Values estimated by a neural network for possibly hypothetical materials (not simulated directly)

We ran ML-HSE on amorphous Si0.88Mg0.06Ti0.06O0.99N0.63 (remark: a learned potential made the glass) and found that its predicted band gap including tail states is 3.24 eV.
When amorphous Ta0.48Si0.33Mg0.11Y0.08O1.6N0.33 is calculated with ML-r²SCAN (remark: a learned potential made the glass), the predicted band gap including tail states is 2.98 eV.
We ran ML-HSE on amorphous Si0.91Ta0.09O1.02N0.68 (remark: a learned potential made the glass) and found that its predicted band gap including tail states is 3.43 eV.
We ran ML-r²SCAN on amorphous Al69Ga31 oxynitride with 34% N (remark: a learned potential made the glass) and found that its predicted band gap including tail states is 2.73 eV.